# Properties predicted by machine learning for materials that may not exist

LiCsF4 (space group C2/c), F vacancy by ML-r²SCAN with HSE06 band edges (remark: further charges may be stable) -> (0/-1) CTL above the VBM 3.34 eV